Approximate values from a learned model for possibly hypothetical materials (not simulated directly):

crystal  theory  remark  hole barrier [eV]
BaGe/AlN(10$\bar{1}$0) metal-semiconductor junction  ML-r2SCAN with HSE06 band edges  this method failed a lab check  3.21
V$_{5}$Si$_{3}$/SiGe(110) metal-semiconductor junction  ML-r2SCAN with HSE06 band edges  this method failed a lab check  0.37
TiSe/BAs(110) metal-semiconductor junction  ML-r2SCAN with HSE06 band edges  this method failed a lab check  0.25
TiIr/ZnO(000$\bar{1}$) metal-semiconductor junction  ML-r2SCAN with HSE06 band edges  this method failed a lab check  2.40
YH2 on AlGaN2(0001)  ML-r2SCAN with HSE06 band edges  this method failed a lab check  3.32
Nb$_{3}$Rh/c-BN(110) metal-semiconductor junction  ML-r2SCAN with HSE06 band edges  this method failed a lab check  2.81
HfIr3 on β-Ga2O3(-201)  ML-r2SCAN with HSE06 band edges  this method failed a lab check  4.04
GdSi$_{2}$/O-terminated diamond(100) metal-semiconductor junction  ML-r2SCAN with HSE06 band edges  this method failed a lab check; 4f levels left out  1.98
Zr$_{3}$Ir/Si(100) metal-semiconductor junction, with segregated Mo  ML-r2SCAN with HSE06 band edges  this method failed a lab check  0.86
MgGa2 on β-Ga2O3(001)  ML-r2SCAN with HSE06 band edges  this method failed a lab check  4.09
NbC/Ga$_{2}$AsP(110) metal-semiconductor junction  ML-r2SCAN with HSE06 band edges  this method failed a lab check  0.89
Hf$_{5}$Ge$_{3}$/GaN(0001) metal-semiconductor junction  ML-r2SCAN with HSE06 band edges  this method failed a lab check  2.72
Cu$_{2}$As/Si(110) metal-semiconductor junction  ML-r2SCAN with HSE06 band edges  this method failed a lab check  0.61
ZrAg/Ge(100) metal-semiconductor junction  ML-r2SCAN with HSE06 band edges  this method failed a lab check  0.24
Co/c-BN(110) metal-semiconductor junction  ML-r2SCAN with HSE06 band edges  this method failed a lab check  2.76
Mo$_{2}$N/Si(111) metal-semiconductor junction  ML-r2SCAN with HSE06 band edges  this method failed a lab check  0.57
Sc5Si3 on InAs(001)  ML-r2SCAN with HSE06 band edges  this method failed a lab check  0.79
SrVO$_{3}$/InAlAs$_{2}$(110) metal-semiconductor junction  ML-r2SCAN with HSE06 band edges  this method failed a lab check  0.57
Cu$_{2}$Sb/BeTe(001) metal-semiconductor junction  ML-r2SCAN with HSE06 band edges  this method failed a lab check  0.51
Mo$_{2}$N/AlN(0001) metal-semiconductor junction  ML-r2SCAN with HSE06 band edges  this method failed a lab check  2.85
TaPd$_{2}$/6H-SiC(000$\bar{1}$) metal-semiconductor junction  ML-r2SCAN with HSE06 band edges  this method failed a lab check  1.79
VPt3 on CdZnTe2(001)  ML-r2SCAN with HSE06 band edges  this method failed a lab check  0.54
Ir$_{2}$Si/c-BN(110) metal-semiconductor junction  ML-r2SCAN with HSE06 band edges  this method failed a lab check  2.76
V$_{4}$As$_{3}$/β-Ga$_{2}$O$_{3}$($\bar{2}$01) metal-semiconductor junction  ML-r2SCAN with HSE06 band edges  this method failed a lab check  3.98
Nb$_{2}$AlC/AlGaN$_{2}$(0001) metal-semiconductor junction  ML-r2SCAN with HSE06 band edges  this method failed a lab check  2.69
Ni$_{3}$B/GaAs(110) metal-semiconductor junction  ML-r2SCAN with HSE06 band edges  this method failed a lab check  0.66
CoIn$_{2}$/SiGe(100) metal-semiconductor junction  ML-r2SCAN with HSE06 band edges  this method failed a lab check  0.28
Pd$_{3}$P/SiGe(110) metal-semiconductor junction  ML-r2SCAN with HSE06 band edges  this method failed a lab check  0.29
WRh$_{3}$/H-terminated diamond(100) metal-semiconductor junction  ML-r2SCAN with HSE06 band edges  this method failed a lab check  0.57
WSi2 on Ge(111)  ML-r2SCAN with HSE06 band edges  this method failed a lab check  0.00
Pd2Ga on 4H-SiC(0001)  ML-r2SCAN with HSE06 band edges  this method failed a lab check  1.59
VNi$_{2}$/Ge(100) metal-semiconductor junction  ML-r2SCAN with HSE06 band edges  this method failed a lab check  0.06